Values estimated by a neural network for real and hypothetical materials.

When the (001) Zr2TiAgC surface [P4/mmm] is calculated with ML-r²SCAN, the surface energy is 1.99 J m⁻².

We ran ML-r²SCAN+rVV10 on the (100) Ag2Te2Se surface [R-3m] and found that its surface energy is 0.37 J m⁻².

When the (01-15) Cs3Mn2S8 surface [R-3m] is calculated with ML-r²SCAN, the surface energy is 0.15 J m⁻².

When the (130) NaSn surface [Cmcm] is calculated with ML-r²SCAN, the surface energy is 0.32 J m⁻².